Estimates, from a fitted model

compound | ML-estimated Hill shear modulus [gigapascals]
Mo₂AlC | 110
Sc₃Cu₄S₆ | 39
Rh₀.₀₉₁₂Ni₂.₉₄₈₈Al₀.₈₈Ta₀.₀₈ | 80
Nd0.7Yb0.3 [P63/mmc] | 14
CaNd₂Al₂O₇ [#139] | 110
SrNd₂Fe₂O₇ | 74
ZrPt2 | 65
Mo₅GeB₂ | 140